# Values estimated by a neural network for real and hypothetical materials (not simulated directly)

Q: What does ML-DFT-HSE06 give for a substitutional N impurity at the O site in C₇H₇LiO₄ (P2₁/c, no. 14) (remark: further charges may be stable)?
A: The (+1/0) defect level above the top of the valence band is 0.42 eV.

Task: estimate the ML-r²SCAN+rVV10 with HSE06 band edges result for Te vacancy in Ba2OTe (P4/nmm) (remark: further charges may be stable).
Answer: (+1/0) defect level above the top of the valence band 2.47 eV

Q: What does ML-r²SCAN with HSE06 band edges give for a substitutional Au impurity at the Cu site in CuGa₂AsS₂ (I-4m2, no. 119) (remark: further charges may be stable)?
A: The (+1/0) defect level above the top of the valence band is 0.47 eV.

Task: estimate the ML-r²SCAN with HSE06 band edges result for La on Sr's site in SrNaAsO4 (Cmcm) (remark: further charges may be stable).
Answer: (+1/0) defect level above the top of the valence band 4.83 eV

Task: estimate the ML-r²SCAN with HSE06 band edges result for a substitutional Al impurity at the Mg site in CuMgVO₄ (Cmcm, no. 63) (remark: further charges may be stable).
Answer: (+1/0) defect level above the top of the valence band 1.77 eV

Q: What does ML-r²SCAN with HSE06 band edges give for Fe on Cd's site in CdHgZn2S4 (I-42m) (remark: further charges may be stable)?
A: The (+1/0) defect level above the top of the valence band is 0.90 eV.

Q: What does ML-r²SCAN with HSE06 band edges give for V on Ge's site in CaGeO3 (P-1) (remark: further charges may be stable)?
A: The (+1/0) defect level above the top of the valence band is 3.42 eV.

Task: estimate the ML-r²SCAN+rVV10 with HSE06 band edges result for interstitial Te in Cd4TeS3 (Pmn21) (remark: further charges may be stable).
Answer: (+1/0) defect level above the top of the valence band 0.64 eV

Q: What does ML-DFT-HSE06 give for an O-site vacancy in calcium plumbate (Pbam, no. 55) (remark: further charges may be stable)?
A: The (+1/0) defect level above the top of the valence band is 2.06 eV.

Q: What does ML-DFT-HSE06 give for Se on Cd's site in HgCd3Se4 (P-43m) (remark: further charges may be stable)?
A: The (+1/0) defect level above the top of the valence band is 0.46 eV.

Task: estimate the ML-r²SCAN with HSE06 band edges result for interstitial Cu in CuSiO3 (R-3c) (remark: further charges may be stable).
Answer: (+1/0) defect level above the top of the valence band 3.33 eV

Q: What does ML-DFT-HSE06 give for an As-site vacancy in BeGeAsP (Cc, no. 9) (remark: further charges may be stable)?
A: The (+1/0) defect level above the top of the valence band is 0.42 eV.

Task: estimate the ML-DFT-HSE06 result for a substitutional Si impurity at the B site in magnesium orthoborate (Pnnm, no. 58) (remark: further charges may be stable).
Answer: (+1/0) defect level above the top of the valence band 4.60 eV

Task: estimate the ML-DD-RSH-CAM result for O vacancy in NiSc2O4 (Cmcm) (remark: further charges may be stable).
Answer: (+1/0) defect level above the top of the valence band 4.14 eV

Q: What does ML-DFT-HSE06 give for a F-site vacancy in PuGeF₆ (Fm-3m, no. 225) (remark: further charges may be stable)?
A: The (+1/0) defect level above the top of the valence band is 1.58 eV.

Q: What does ML-DFT-HSE06 give for interstitial O in AlInO3 (P63cm) (remark: further charges may be stable)?
A: The (+1/0) defect level above the top of the valence band is 0.98 eV.

Task: estimate the ML-DFT-HSE06 result for Ga vacancy in LiCd2GaSe4 (I-42m) (remark: further charges may be stable).
Answer: (+1/0) defect level above the top of the valence band 0.99 eV

Task: estimate the ML-r²SCAN with HSE06 band edges result for a substitutional Si impurity at the F site in scheelite-type SrZnF₄ (remark: further charges may be stable).
Answer: (+1/0) defect level above the top of the valence band 4.40 eV

Q: What does ML-DFT-HSE06 give for H in an interstitial position in BaHgAsF (P4/nmm, no. 129) (remark: further charges may be stable)?
A: The (+1/0) defect level above the top of the valence band is 0.80 eV.

Task: estimate the ML-DFT-HSE06 result for interstitial Ge in Li2BaGeS4 (I-42m) (remark: further charges may be stable).
Answer: (+1/0) defect level above the top of the valence band 1.95 eV

Task: estimate the ML-r²SCAN with HSE06 band edges result for a substitutional Ge impurity at the S site in BaCa₅As₂S₁₀ (P2₁/c, no. 14) (remark: further charges may be stable).
Answer: (+1/0) defect level above the top of the valence band 1.35 eV

Q: What does ML-r²SCAN with HSE06 band edges give for an As self-interstitial in zirconium pyroarsenate (P-1, no. 2) (remark: further charges may be stable)?
A: The (+1/0) defect level above the top of the valence band is 4.24 eV.

Task: estimate the ML-DFT-HSE06 result for a substitutional Sb impurity at the H site in C₁₆H₈O₃ (P-1, no. 2) (remark: further charges may be stable).
Answer: (+1/0) defect level above the top of the valence band 0.75 eV

Q: What does ML-DFT-HSE06 give for a Ti self-interstitial in strontium orthotitanate (P2₁/m, no. 11) (remark: further charges may be stable)?
A: The (+1/0) defect level above the top of the valence band is 4.96 eV.

Q: What does ML-DFT-HSE06 give for a substitutional O impurity at the As site in In₄As₃P (P-43m, no. 215) (remark: further charges may be stable)?
A: The (+1/0) defect level above the top of the valence band is 0.66 eV.

Task: estimate the ML-r²SCAN with HSE06 band edges result for a substitutional Al impurity at the Zn site in Sr₉Cu₂Zn₄O₁₄ (C2/m, no. 12) (remark: further charges may be stable).
Answer: (+1/0) defect level above the top of the valence band 3.41 eV

Q: What does ML-r²SCAN with HSE06 band edges give for a substitutional N impurity at the O site in Er₂MoO₆ (P2₁2₁2₁, no. 19) (remark: further charges may be stable; 4f levels left out)?
A: The (+1/0) defect level above the top of the valence band is 1.95 eV.

Task: estimate the ML-r²SCAN with HSE06 band edges result for interstitial Ga in Sr3Ga2N4 (C2/c) (remark: further charges may be stable).
Answer: (+1/0) defect level above the top of the valence band 2.48 eV

Q: What does ML-r²SCAN with HSE06 band edges give for a substitutional S impurity at the O site in praseodymium indate perovskite (remark: further charges may be stable; 4f levels left out)?
A: The (+1/0) defect level above the top of the valence band is 1.14 eV.

Task: estimate the ML-DFT-HSE06 result for a Ni-site vacancy in Zr₃Ni₃Sb₄ (I-43d, no. 220) (remark: further charges may be stable).
Answer: (+1/0) defect level above the top of the valence band 0.39 eV

Q: What does ML-DD-RSH-CAM give for Nb on Zr's site in SrZr(PO4)2 (P-1) (remark: further charges may be stable)?
A: The (+1/0) defect level above the top of the valence band is 4.14 eV.

Task: estimate the ML-DFT-HSE06 result for Si on the Cs site in Cs₂Ba₂Ca₄GaSi₂As₃ (P1, no. 1) (remark: further charges may be stable).
Answer: (+1/0) defect level above the top of the valence band 0.74 eV